Estimates, from a fitted model

# ML-estimated Young's modulus E [gigapascals]; ML-estimated formation enthalpy [eV/atom]; ML-estimated thermal conductivity [W m⁻¹ K⁻¹]; ML-estimated volume per atom [Å³ per atom]
Nb-Ti-Fe compound NbTiFe is 180, -0.20, 15, 15.11
InP0.28Sb0.72 is 61, -0.19, 5.0, 31.5
Li-Ru compound Li0.1Ru0.9 is 370, 0.03, 54, 13.53
Mn-Ta compound Mn7Ta6 is 260, -0.16, 14, 14.13
WS1.9Se0.1 is 100, -0.88, 70, 17.92
titanium vanadium carbide (Ti0.51V0.49C) is 480, -0.77, 32, 9.73
barium lead tin oxide (Ba0.99Pb0.01SnO3) is 250, -2.57, 9, 13.88
Ti0.9Al0.1N is 450, -1.75, 34, 9.57
Y-Gd compound Y0.95Gd0.05 is 61, -0.08, 10, 33.0
F0.8Fe5.688Ga0.632W0.88 (Pm-3m, #221) is 210, -0.26, 8, 12.21
EuGe2Ir2 is 140, -0.76, 15, 18.23
Ti-Sn compound Ti0.88Sn0.12 is 130, -0.21, 6.4, 17.75
Ge6As is 100, 0.02, 3.7, 22.0
lanthanum holmium tantalum oxide (LaHo2TaO7) (Cmcm, #63) is 210, -3.73, 1.1, 13.71
Ba5Si3Sn3S17 is 43, -1.43, 0.8, 26.7
Ti0.67Hf0.33N is 440, -1.84, 43, 10.34
zirconium(I) fluoride (I4/mmm, #139) is 120, -2.38, 6.3, 15.66
TiZnFe2Sb2 is 130, -0.31, 6.3, 17.51
Ti0.06V0.94C is 440, -0.54, 29, 9.39
TiAlB is 320, -0.73, 44, 12.04
tantalum vanadium carbide (Ta0.94V0.06C) is 513, -0.72, 35, 10.95
Ta-Os-Fe-Al compound Ta0.33Os0.11Fe0.11Al0.45 is 270, -0.42, 6.9, 15.09
Fe3.7Ge0.3N0.86 is 170, -0.08, 7.7, 10.96
niobium gallium antimonide (NbGaSb) is 190, -0.41, 15, 18.86
Ti0.3Hf0.7N is 420, -1.90, 43, 11.07
Rb2Sm4Se3S4 is 62, -2.16, 1.5, 29.1
Mg-Rh compound Mg7Rh6 is 140, -0.43, 90, 15.42
LiOs2 (Fd-3m) is 220, 0.12, 26, 14.63
Ti-Ta compound Ti0.96Ta0.04 is 120, -0.01, 17, 17.64
cobalt iron silicide (Co1.7Fe1.3Si) is 230, -0.37, 42, 11.23
TlP3S5 is 25, -0.31, 1.2, 23.6
Hf4ZrC4N is 450, -1.30, 33, 12.54